Machine-learning estimates, not calculations

[ML-predicted r2SCAN+rVV10] V6Si5 (011) [Ibam]/MnPd (110) [P4/mmm] interface: work of separation = 3.4 J/m2
[ML-predicted r2SCAN+rVV10] InGaSb2 (100) [P-4m2] [zincblende (110)]/HgCdTe2 (001) [P-4m2] [zincblende (100)] interface: work of separation = 0.4 J/m2
[ML-predicted r2SCAN+rVV10] MoO2 (100) [P42/mnm]/AgGaS2 (110) [I-42d] interface (remark: this method failed a lab check: work of separation): work of separation = 0.9 J/m2
[ML-predicted r2SCAN+rVV10] Nb3Au (111) [Pm-3n]/PdTe (0001) [P63/mmc] interface: work of separation = 3.7 J/m2